ML-PBEsol gives CaMg2Pt3 (P6/mmm) a resistivity ρ at 300 K of 11.6 micro-ohm cm.
ML-r2SCAN+rVV10 with HSE06 band edges gives the Pt5Se4(001) (P21/c)/potassium selenide (110) (Fm-3m) interface, fit 2 (remark: this method failed a lab check) an n-type barrier height of 1.49 eV.
ML-LDA predicts that Ba5As4O15 (P-3m1) has an estimated band gap of 2.69 eV.
ML-r2SCAN+rVV10 with HSE06 band edges predicts that 1L MoSi2N4 supported on Td-WTe2 (remark: this method failed a lab check) has an n-type barrier height of 0.95 eV.
ML-r2SCAN+rVV10 predicts that CdSe (P6222) has a direction-averaged phonon thermal conductivity of the isotopically pure crystal at 300 K from the Boltzmann transport equation with r2SCAN of 1.52 W/mK.
ML-r2SCAN+rVV10 with HSE06 band edges gives zinc(0001) on an aluminum phosphate (10−12) substrate an n-type barrier height of 2.43 eV.
ML-r²SCAN gives the (221) surface plane of La2InGe2 (P4/mbm) a surface energy σ of 0.85 J m⁻².
ML-r2SCAN with HSE06 band edges gives TaSi2 on H-terminated diamond(110) (remark: this method failed a lab check) an n-type barrier height of 4.91 eV.
ML-r2SCAN+rVV10 gives a-Se40Te36Sb24 (remark: a learned potential made the glass) a Young modulus of 19.7 GPa.
an ML model of the study of adsorption in HSE06 (starting from r2SCAN's structures) gives the (001) surface plane of CaRuRhC2 (I-4m2) a HSE06 ΔE_ads(H) of -0.43 eV.
ML-r2SCAN+rVV10 with HSE06 band edges predicts that Ba incorporated on the K sublattice (BaK) in K3NbSe4 (Pnma) (in the growth that favours it most) (remark: further charges may be stable) has a formation energy with the Fermi level at midgap of 0.15 eV.
ML-r2SCAN+rVV10 predicts that Cs3AsTe3 (R3m) has a modulus of rigidity of 5.5 GPa.
ML-r²SCAN gives a neutral C vacancy in Hf2ZrC3 (P-3m1) (C-rich) a ΔEf of 1.14 eV.
ML-r²SCAN gives TaO(SbO4) (P4/n) a conduction-band effective mass of 0.58 m_0.
ML-r2SCAN+rVV10 with HSE06 band edges predicts that O on Sb's site in Sb2Te2Se (R-3m) (in the growth that favours it most) (remark: further charges may be stable) has a formation energy with the Fermi level at midgap of 1.25 eV.
ML-r²SCAN gives CdIn2S4 (P-42m) a modulus of rigidity of 16.8 GPa.